Machine-learning estimates for real and hypothetical materials (not calculations).

- NaTaO₃/K₀.₅Na₀.₅Nb₀.₅Sb₀.₅O₃ interface, strained to K₀.₅Ag₀.₅TaO₃ (001): an ML model of a dielectric-dependent hybrid with spin–orbit coupling (remark: this method failed a lab check) CBO (second layer relative to the first layer) 0.19 eV
- Ba₀.₅Sr₀.₅Ti₀.₅Ge₀.₅O₃/NaSbO₃ interface, strained to SrTiO₃ (001): an ML model of a dielectric-dependent hybrid with spin–orbit coupling (remark: this method failed a lab check) CBO (second layer relative to the first layer) -2.17 eV
- Ba₀.₅Pb₀.₅Hf₀.₇₅Ti₀.₂₅O₃/KNbO₃ interface, strained to BaSnO₃ (001): an ML model of a dielectric-dependent hybrid with spin–orbit coupling (remark: this method failed a lab check) CBO (second layer relative to the first layer) -1.36 eV
- β-In0.5Ga1.5O3/β-AlIn0.25Ga0.75O3 on β-In0.25Ga1.75O3(010): an ML model of a dielectric-dependent hybrid with spin–orbit coupling (remark: this method failed a lab check) CBO (second layer relative to the first layer) 1.03 eV
- La₀.₅Bi₀.₅ScO₃/BaSnO₃ interface, strained to CaTiO₃ (001): an ML model of a dielectric-dependent hybrid with spin–orbit coupling (remark: this method failed a lab check) CBO (second layer relative to the first layer) -1.57 eV
- β-(Al₀.₇₅Ga₀.₂₅)₂O₃/β-AlGaO₃ interface, strained to β-Al₁.₂₅Ga₀.₇₅O₃ (2̄01): an ML model of a dielectric-dependent hybrid with spin–orbit coupling (remark: this method failed a lab check) CBO (second layer relative to the first layer) -0.40 eV
- PbGeO₃/AgNbO₃ interface, strained to SrZrO₃ (001): an ML model of a dielectric-dependent hybrid with spin–orbit coupling (remark: this method failed a lab check) CBO (second layer relative to the first layer) 1.18 eV
- Ba0.5Sr0.5HfO3/PbTiO3 on KTa0.75Sb0.25O3(001): an ML model of a dielectric-dependent hybrid with spin–orbit coupling (remark: this method failed a lab check) CBO (second layer relative to the first layer) -2.10 eV
- PbZr₀.₂₅Ge₀.₇₅O₃/CaSnO₃ interface, strained to BaSnO₃ (001): an ML model of a dielectric-dependent hybrid with spin–orbit coupling (remark: this method failed a lab check) CBO (second layer relative to the first layer) 0.06 eV
- Sr₀.₅Ca₀.₅ZrO₃/LaScO₃ interface, strained to SrHf₀.₅Sn₀.₅O₃ (001): an ML model of a dielectric-dependent hybrid with spin–orbit coupling (remark: this method failed a lab check) CBO (second layer relative to the first layer) 0.70 eV
- La₀.₅Bi₀.₅AlO₃/La₀.₅Y₀.₅ScO₃ interface, strained to SrTiO₃ (001): an ML model of a dielectric-dependent hybrid with spin–orbit coupling (remark: this method failed a lab check) CBO (second layer relative to the first layer) 1.90 eV
- Ba0.5Ca0.5Hf0.25Sn0.75O3/AgNbO3 on SrTiO3(001): an ML model of a dielectric-dependent hybrid with spin–orbit coupling (remark: this method failed a lab check) CBO (second layer relative to the first layer) -1.84 eV